Estimates only: a machine-learned model predicted what each named method would give, and no value below is a calculation or measurement. Some random noise has been added.

The ML-HSE06 number for the neutral-pair binding energy of the first-neighbour pair formed by interstitial Hf and the Cu vacancy in Cu2O (Pn-3m) is 2.9 eV.
ML-r2SCAN | an interstitial Ru atom placed at the In (body-centred tetragonal)-on-SiGe(001) interface (remark: an idealized interface) | dopant segregation energy | -1.0 eV
Entry for the first-neighbour pair formed by interstitial Cu and interstitial Pt in GaP (F-43m): ML-HSE06 neutral-state binding energy = about 1.0 eV.
We report the ML-r2SCAN+rVV10 interfacial work of separation for Ti(0001) on CaF2(111) (fluorite structure) with a sheet density of 1.3e15 N atoms per cm² trapped beneath the film (remark: this method failed a lab check: a work of adhesion's change between two substrates) as 0.32 J/m2.
With ML-r2SCAN, the relaxed interfacial work of separation for Cu(111)/rock salt-type ZrC(001) with Cl at a dose of 7.5e14 cm^-2 between film and substrate (remark: not checked against measurements) is about 0.62 J/m2.
The segregation energy per atom (most stable interface position minus a position inside the semiconductor) that ML-r2SCAN assigns to one Hf atom in an interstitial position at the buried interface of Nb3Rh-covered Si(001) (remark: an idealized interface) is -2.8 eV.
What does ML-r2SCAN+rVV10 give for the separation energy per unit area (after relaxation, impurity kept on the side that minimizes the energy) of Al2O3(0001) (corundum structure) covered first with an amount of B equivalent to 1.11 ML and then with Sb(0001) (remark: this method failed a lab check: a work of adhesion's change between two substrates)? 1.3 J/m2.
Question: For interstitial Hf and interstitial Ni side by side in InP, what is the neutral binding energy (referenced to the two isolated neutral defects, positive if pairing is favoured) in ML-HSE06? Answer: 0.7 eV.
Within the ML-HSE06 approximation, the neutral-pair binding energy for one Si atom in place of a host Ca atom as a nearest neighbour of an extra Nb atom between lattice sites in fluorite CaF2 takes the value 0.83 eV.
